1. CrB-type LuGa: ML-r2SCAN bulk modulus divided by modulus of rigidity 1.48
2. CaCo₂SiP (space group I4mm): ML-r2SCAN bulk modulus divided by modulus of rigidity 1.27
3. Sc₁₄SnTe₂₄ (space group P1̄): ML-r²SCAN+rVV10 bulk modulus divided by modulus of rigidity 1.73
4. BiNi₂O₆ (space group P3̄1m): ML-r²SCAN+U bulk modulus divided by modulus of rigidity 2.14
5. NiCoAl5 (space group P4/mmm): ML-r2SCAN bulk modulus divided by modulus of rigidity 1.58
6. Ta₆Si₇Ni₈Au₈ (space group P1̄): ML-r2SCAN bulk modulus divided by modulus of rigidity 3.25
7. Ca₃TaMn₈ (space group F4̄3m): ML-r2SCAN bulk modulus divided by modulus of rigidity 1.121
8. Ti2Ta6W (space group P-3m1): ML-r2SCAN bulk modulus divided by modulus of rigidity 3.10